ordered Lu3Ta0.5Nb0.5O7 [No. 1] by ML-GW (G0W0 from r²SCAN) => estimated bandgap energy 5.17 eV
HgMo2Te4 [No. 187] by ML-r²SCAN+rVV10 => hole effective mass 1.20 m0
Mg3Y on amorphous SiO2 by ML-r2SCAN (remark: a learned potential made the glass) => W_sep (unrelaxed) 1.58 J m⁻²
amorphous Zr44Ta25Hf23Lu8 oxide by ML-r²SCAN+rVV10 (remark: a learned potential made the glass) => mass density ρ_m 7.39 g/cm3
sodium(110) grown on SrCuAs(10-10) by ML-r²SCAN+rVV10 (remark: this method failed a lab check) => interfacial work of separation 0.81 J m⁻²
Mg5Pt3 [No. 193] by ML-PBEsol => estimated bandgap energy 0.00 eV
NaLa3Te4O12F4 [No. 173] by ML-r2SCAN => hole effective mass 7.3 m0
DyNbS4 [No. 15] by ML-r²SCAN0 => high-frequency dielectric constant 6.97